{"formula": "ScMgZnIn", "sg": "No. 47", "xc": "ML-r2SCAN", "plasma frequency ω_p [eV]": 5.10}
{"formula": "C₁₉H₁₈FNO", "sg": "No. 20", "xc": "ML-HSE06", "clamped-ion dielectric permittivity ε(∞)": 2.70}
{"formula": "Rb₂Ca₂CeAuF₁₃", "sg": "No. 154", "xc": "ML-r2SCAN", "ΔH_f [eV per atom]": -3.32}
{"formula": "TiPd₆Sb", "sg": "No. 123", "case": "Pd and Sb on each other's sites, charge: 0", "xc": "ML-r2SCAN", "energy required to interchange two atoms on nearby lattice sites [eV]": 0.80}
{"formula": "Sr₂ScInS₅", "sg": "No. 36", "case": "v(S)", "xc": "ML-HSE06", "remark": "further charges may be stable", "ε(+/0) − E_v [eV]": 1.96}
{"formula": "ScB₁₂(111) contact to BiOF(001)", "xc": "ML-r²SCAN+rVV10 with HSE06 band edges", "remark": "this method failed a lab check", "electron injection barrier [eV]": 0.70}
{"formula": "SrHAsN₃·H₂N", "sg": "No. 14", "xc": "ML-r²SCAN and r²SCAN+rVV10", "ε(0)": 8.4}
{"formula": "Cs₃MnZnSi₄", "sg": "No. 62", "xc": "ML-r2SCAN", "ε(0)": 12.1}